crystal	theory	remark	unrelaxed work of separation [J m⁻²]
largely disordered HfPt on alumina	ML-r2SCAN meta-GGA	a learned potential made the glass	3.83
crystalline WAlC2 on silica	ML-r2SCAN meta-GGA	a learned potential made the glass	0.99